Estimated by a model fitted to DFT

ML-estimated HSE06 predicts that a complex of calcium incorporated on the hafnium sublattice and niobium incorporated on the hafnium sublattice (Ca_Hf–Nb_Hf) in orthorhombic HfO2 (#29) has a binding energy Eb (energy released on pairing) for (Ca_Hf-Nb_Hf)′ formed from Ca_Hf′′ + Nb_Hf^• of 0.55 eV.